amorphous Al66Hf17B17 oxynitride with 71% N was studied in ML-r²SCAN (remark: a learned potential made the glass), where its total dielectric constant (electronic + ionic) equals 11.8. Sr4Cu2Al3 (space group C2/m) was studied in ML-r²SCAN, where its elastic shear modulus equals 17.1 GPa.